Estimates, from a fitted model

For each compound: ML-estimated shear sound velocity [m/s]; ML-estimated highest phonon frequency [cm⁻¹]
BiVSO is 2123 580
Ta₀.₀₆Ti₀.₉₄B₁.₉₇ is 7179 890
YNiC is 3216 790
Li6P0.96V0.04O5Cl is 3834 1100
SnTl₂Ca₂O₆ is 2623 600
BeSnSb2 is 2389 500
Ni₄Sb₉.₀₁Sn₂.₉₉ is 2310 220
LiSrP is 3445 390
CaSnDy is 2459 190
InOsPb2O6 is 2275 720
Mg2Si0.49Sn0.5Bi0.0095In0.0005 is 3638 270
Nd0.03Tb2.97GaO6 is 3046 680
Cd2ZrS4 is 2216 360
cubic Pd₄CoCa (F-43m, no. 216) is 2397 260
cubic RuBe₂ (Fd-3m, no. 227) is 4252 670
Mn₃P₂ is 3425 420
BPd₁.₇Ni₀.₃ is 2419 580
Au₉Mn₃Eu₂As₇ is 1399 220
orthorhombic Cs₂GeAs₂ (Ibam, no. 72) is 1358 300
Ca0.11LuNi0.89Sb is 2410 220
InCr₂B is 3355 660
CrYSb₃ is 2141 230
orthorhombic AlNaRb₂As₂ (Ibam, no. 72) is 1902 350
ScPS₄ is 2536 610